Q: What does ML-r²SCAN+rVV10 give for amorphous Si–Sr–Al–O–N (29.7 at.% Si, 7.4 at.% Sr, 4.1 at.% Al, 29.9 at.% O and 28.8 at.% N) (remark: a learned potential made the glass)?
A: The Young's modulus (Y) is 124 GPa.

Q: What does ML-r²SCAN+rVV10 give for amorphous Si–Sr–Al–O–N (29 at.% Si, 5.8 at.% Sr, 3.9 at.% Al, 44.8 at.% O and 16.6 at.% N) (remark: a learned potential made the glass)?
A: The ρ is 2.93 g/cm3.

Q: What does ML-r²SCAN+rVV10 give for a film of P6₃/mmc Lu(0001) on R-3m RbSmO₂(0001), fit 2 (remark: this method failed a lab check)?
A: The ideal work of separation is 0.21 J/m².

Q: What does ML-r²SCAN give for a (010)-oriented surface of Mg₂Pt₃Cu (Cmmm)?
A: The WF is 4.50 eV.

Q: What does ML-r²SCAN with HSE06 band edges give for Yb on α-Ga2O3(0001) (remark: this method failed a lab check)?
A: The barrier height ΦBn is -0.08 eV.

Q: What does ML-r²SCAN give for Y3Mg2Ti5Al5Ag5 (P3)?
A: The free-carrier plasma frequency is 1.62 eV.

Q: What does ML-r²SCAN+U give for Gd₃Zr₂MoO₁₁ (P4/ncc) (calculated at 300 K)?
A: The isotopically pure lattice thermal conductivity is 1.99 W/mK.

Task: estimate the ML-r²SCAN result for amorphous NiCoAl (atomic ratio Ni:Co:Al = 80:16:4) (remark: a learned potential made the glass; the modulus is about 15% above a fully relaxed glass's).
Answer: Young's modulus (Y) 133 GPa